{"formula": "orthorhombic Er₂InS", "sg": "#63", "xc": "ML-HSE06", "remark": "4f levels left out", "predicted Eg [eV]": 0.00}
{"formula": "rhombohedral CdGeH₆", "sg": "#148", "xc": "ML-G0W0 with spin-orbit coupling", "predicted Eg [eV]": 4.59}
{"formula": "orthorhombic AlBr₃", "sg": "#63", "xc": "ML-DD-RSH-CAM", "predicted Eg [eV]": 5.70}
{"formula": "trigonal NbV₇Te₈", "sg": "#164", "xc": "ML-HSE06", "predicted Eg [eV]": 0.71}
{"formula": "MgPt4O8", "sg": "P21/c", "xc": "ML-HSE06", "predicted Eg [eV]": 1.45}
{"formula": "rhombohedral Ca₃V₂O₈", "sg": "#166", "xc": "ML-HSE06", "predicted Eg [eV]": 5.09}
{"formula": "orthorhombic CdTeRu₂Br₂Cl₇", "sg": "#36", "xc": "ML-HSE06", "predicted Eg [eV]": 1.24}
{"formula": "trigonal CsSc₉Te₁₂", "sg": "#162", "xc": "ML-HSE06", "predicted Eg [eV]": 0.00}